Surrogate-model predictions

cubic Fe(100)/rock-salt TbAs(100) stack by surrogate r2SCAN+rVV10 -> work of separation W_sep 2.8 J/m2
cubic CoSi(100)/cubic CsH(110) stack by surrogate r2SCAN+rVV10 (remark: this method failed a lab check: work of separation) -> work of separation W_sep 1 J/m2
F-43m ZnTe(111)B on P63mc CdS(0001)A by surrogate r2SCAN+rVV10 -> work of separation W_sep 1.5 J/m2
cubic AlP(110)/tetragonal Zn₃P₂(100) stack by surrogate r2SCAN+rVV10 -> work of separation W_sep 1.9 J/m2
fcc Cu(100)/β-TeO₃(011̄2) stack by surrogate r2SCAN+rVV10 (remark: this method failed a lab check: work of separation) -> work of separation W_sep 3.4 J/m2
cubic LuPd(100)/monoclinic TaSe₃(001) stack by surrogate r2SCAN+rVV10 -> work of separation W_sep 2.9 J/m2
Im-3m Li(110) on Pm-3m Mg3NF3(100) by surrogate r2SCAN+rVV10 (remark: this method failed a lab check: work of separation) -> work of separation W_sep 0.7 J/m2
Ti-terminated tetragonal perovskite-structured PbTiO₃(100)/Al(001) interface by surrogate r2SCAN+rVV10 (remark: this method failed a lab check: a work of adhesion's change between two substrates) -> work of separation W_sep 1.3 J/m2
cubic YH₂(111)/hexagonal ZnO(0001)B stack by surrogate r2SCAN+rVV10 (remark: this method failed a lab check: work of separation) -> work of separation W_sep 2.4 J/m2
hexagonal Cd(101̄0)/hexagonal MgB₂(101̄1) stack by surrogate r2SCAN+rVV10 -> work of separation W_sep 1.4 J/m2
rutile IrO₂(110)/hexagonal YB₂(101̄1) stack by surrogate r2SCAN+rVV10 -> work of separation W_sep 3.7 J/m2
α-Ti₃AlC₂(0001)/cubic ScSb(100) stack by surrogate r2SCAN+rVV10 -> work of separation W_sep 2.7 J/m2
cubic MgAu(110)/orthorhombic BaCu₂Se₂(100) stack by surrogate r2SCAN+rVV10 (remark: this method failed a lab check: work of separation) -> work of separation W_sep 1.5 J/m2
orthorhombic SrSn(001)/trigonal Co₂AlSi₂(112̄0) stack by surrogate r2SCAN+rVV10 -> work of separation W_sep 1.6 J/m2
tetragonal AgTaF₆(001)/orthorhombic AlGaN₂(010) [wurtzite (10-10)] stack by surrogate r2SCAN+rVV10 -> work of separation W_sep 1.1 J/m2
fcc Pt(111)/hexagonal Na₃As(0001) stack by surrogate r2SCAN+rVV10 (remark: this method failed a lab check: work of separation) -> work of separation W_sep 1.4 J/m2
WC-type MoP(101̄1)/rock-salt MgO(100) stack by surrogate r2SCAN+rVV10 (remark: this method failed a lab check: work of separation) -> work of separation W_sep 1 J/m2
trigonal Ta₂C(011̄1)/hexagonal MgTe(101̄0) stack by surrogate r2SCAN+rVV10 (remark: this method failed a lab check: work of separation) -> work of separation W_sep 1.2 J/m2
Si-terminated 312 MAX-structured Ti₃SiC₂(0001)/K(110) interface by surrogate r2SCAN+rVV10 (remark: this method has passed no lab check, and failed one on pairs that react) -> work of separation W_sep 1.2 J/m2
rhombohedral TlBiS₂(011̄2)/monoclinic As₂S₃(010) stack by surrogate r2SCAN+rVV10 -> work of separation W_sep 0.3 J/m2
orthorhombic Cu₃Sn(021)/orthorhombic KCuO₂(010) stack by surrogate r2SCAN+rVV10 (remark: this method failed a lab check: work of separation) -> work of separation W_sep 0.7 J/m2
monoclinic Ni₃Sn₄(201̄)/hexagonal Tm(0001) stack by surrogate r2SCAN+rVV10 -> work of separation W_sep 3.1 J/m2
tetragonal SnO₂(101)/aragonite-type NdBO₃(011) stack by surrogate r2SCAN+rVV10 -> work of separation W_sep 1.4 J/m2
trigonal TiTe₂(0001)/cubic Ge(110) stack by surrogate r2SCAN+rVV10 (remark: this method failed a lab check: work of separation) -> work of separation W_sep 0.5 J/m2